Surrogate-model predictions for materials that may not exist (not first-principles results).

Ba₂LuScH₂O₄ (I4/mmm, No. 139) by ML-r2SCAN → shear elastic modulus 54 GPa
TbGa3SiIr4 (F-43m) by ML-r²SCAN+rVV10 → shear elastic modulus 68 GPa
Sr2Ag4Zn3Sc (Pm) by ML-r2SCAN → shear elastic modulus 15.1 GPa
Y<sub>5</sub>FN<sub>4</sub> (I4/m) by ML-PBEsol → shear elastic modulus 106 GPa
Rb<sub>7</sub>Ho<sub>10</sub>In<sub>6</sub>HAu<sub>4</sub> (P-62m) by ML-r2SCAN → shear elastic modulus 12.1 GPa
Sr3Pd2Ag4 (C2/m) by ML-r2SCAN → shear elastic modulus 19.5 GPa
PaAlTl<sub>5</sub>AsSe<sub>9</sub> (C2/c) by ML-r²SCAN+rVV10 → shear elastic modulus 11.4 GPa
CsPO<sub>3</sub> (P-42<sub>1</sub>c) by ML-r2SCAN → shear elastic modulus 10.1 GPa
Ru₄RhPdSr₆Cu₃Ge₂Si (P4mm, No. 99) by ML-PBEsol → shear elastic modulus 31.5 GPa
DySc<sub>3</sub>Hf<sub>4</sub>O<sub>14</sub> (R-3m) by ML-r2SCAN → shear elastic modulus 102 GPa
SrMgAlSnH<sub>3</sub> (P3m1) by ML-r2SCAN → shear elastic modulus 29.0 GPa
Y2Cu5Ge (Cmcm) by ML-r2SCAN → shear elastic modulus 39.0 GPa
Cd<sub>2</sub>GaAsO<sub>2</sub> (Cmc2<sub>1</sub>) by ML-r²SCAN+rVV10 → shear elastic modulus 24.3 GPa
Ta<sub>3</sub>Mn<sub>2</sub>Cd<sub>12</sub>Co<sub>9</sub>O<sub>40</sub> (Cmmm) by ML-r²SCAN+U → shear elastic modulus 83 GPa
Ni<sub>8</sub>InSn<sub>8</sub>S<sub>3</sub>(BS<sub>3</sub>)<sub>15</sub> (R3) by ML-r²SCAN+U → shear elastic modulus 25.6 GPa
CaCu<sub>6</sub>Al<sub>2</sub> (P4/mmm) by ML-r2SCAN → shear elastic modulus 37.9 GPa
Zr<sub>3</sub>Si (Pnma) by ML-r2SCAN → shear elastic modulus 56 GPa
CrCo<sub>2</sub>ZnC (P4/mmm) by ML-r2SCAN → shear elastic modulus 103 GPa
NbPdIr<sub>7</sub> (R-3m) by ML-r²SCAN+rVV10 → shear elastic modulus 190 GPa
RuRh<sub>12</sub>Ge<sub>3</sub> (Pmma) by ML-r2SCAN → shear elastic modulus 108 GPa
La<sub>6</sub>In<sub>9</sub>Ga<sub>3</sub>FeCo<sub>4</sub> (P-6m2) by ML-r2SCAN → shear elastic modulus 35.5 GPa
Ir<sub>2</sub>NiGa (P6<sub>3</sub>/mmc) by ML-r2SCAN → shear elastic modulus 92 GPa
Hf<sub>5</sub>In<sub>2</sub>C<sub>3</sub> (R-3m) by ML-r2SCAN → shear elastic modulus 114 GPa
Tl<sub>3</sub>Ga<sub>5</sub>O<sub>12</sub> (Ia-3d) by ML-r2SCAN → shear elastic modulus 65 GPa
Y<sub>14</sub>Al<sub>2</sub>C<sub>4</sub>I<sub>15</sub> (P-6m2) by ML-r²SCAN+rVV10 → shear elastic modulus 22.4 GPa
La<sub>2</sub>Pd<sub>4</sub>AlGe<sub>3</sub> (P-4m2) by ML-r2SCAN → shear elastic modulus 35.9 GPa
ZnPd<sub>5</sub>Ag<sub>2</sub> (I4/mmm) by ML-r2SCAN → shear elastic modulus 43.8 GPa
SiSn<sub>3</sub>Te<sub>6</sub> (Pnma) by ML-r²SCAN+D4 → shear elastic modulus 8.5 GPa
Er<sub>4</sub>Mg<sub>6</sub>Sc<sub>2</sub>Ag<sub>9</sub> (Pmm2) by ML-r2SCAN → shear elastic modulus 24.4 GPa
TlCuCO3 (Cmce) by ML-r2SCAN → shear elastic modulus 10.1 GPa
CeMg2Si2-type BaPd<sub>2</sub>As<sub>2</sub> by ML-r²SCAN+rVV10 → shear elastic modulus 33.6 GPa
Ag<sub>2</sub>CdGeSe<sub>2</sub>Te<sub>2</sub> (C2) by ML-r²SCAN+rVV10 → shear elastic modulus 13.1 GPa